orthorhombic SrHfO$_3$ (010)/hexagonal MoTe$_2$ (0001) junction, fit 2; ML-r2SCAN+rVV10 with HSE06 band edges; band offset VBM(film) − VBM(substrate): -1.52 eV
amorphous Ge70Ba30 oxide; ML-r2SCAN with HSE06's shift (remark: a learned potential made the glass; this method failed a lab check); estimated band gap energy by the Tauc method: 4.44 eV
orthorhombic Si$_2$N$_2$O (110)/cubic PbSe (100) junction; ML-r2SCAN+rVV10 with HSE06 band edges; band offset VBM(film) − VBM(substrate): -2.07 eV
GaP (001) covered by Au$_2$Ga; ML-r2SCAN; interfacial energy: 0.57 J/m²
NiHfGeO$_5$ (P$\bar{1}$); ML-r2SCAN+U; estimated band gap E$_g$: 3.72 eV
Ge (001) covered by IrTe$_2$; ML-r2SCAN; interfacial energy: 0.61 J/m²
K (110)/TiAl-terminated Ti$_3$AlC (001); ML-r2SCAN+rVV10 (remark: this method failed a lab check); work of separation W$_{sep}$: 0.73 J/m²
CsK$_2$P (Fm$\bar{3}$m); ML-r2SCAN+rVV10; effective mass of a hole (m*$_h$): 1.38 m_e